Surrogate-model predictions

Calculations on SrZnO2(100) on a Mg2Ge(110) substrate with ML-r2SCAN+rVV10 yield a work of separation per unit area of 1 J m-2.
Calculations on Au(111) on TiC(001) (rock salt structure) with ML-r2SCAN+rVV10 (remark: this method has passed no lab check, and failed one on pairs that react) yield an interface separation energy of 1.82 J m-2.